A fitted model's guesses for possibly hypothetical materials:

- Al2Ru3Si3 (space group P-1), substitutional vanadium impurity at the aluminum site, in the growth that favours it most: ML-r2SCAN with HSE06 band edges (remark: further charges may be stable) formation energy with Fermi level in mid gap 1.07 eV